None of the values below was calculated or measured; each is a machine-learned estimate of what the named method would yield. Some random noise has been added.

We consider one Au atom in an interstitial position sitting between the Li film and the Ge(111) surface (remark: an idealized interface), for which the ML-predicted r2SCAN segregation energy (dopant energy at the best interface site minus that inside the semiconductor) is -3.42 eV.
The ML-predicted HSE06 result for the pair binding energy (neutral charge states, negative if unbound) of the nearest-neighbour configuration of interstitial Pt and Te at a site normally held by O in CeO2 (Fm-3m) is about 0.45 eV.
ML-predicted r2SCAN puts the segregation energy per dopant atom for interstitial N where Mo3Ge (A15) meets SiGe(110) (remark: an idealized interface) at -2.0 eV.
ML-predicted HSE06 pair dissociation energy (energy needed to split the neutral pair into isolated neutral defects) for the first-neighbour pair formed by an interstitial Pd atom and Zr on the Sr sublattice in tetragonal SrTiO3: about 2.28 eV.
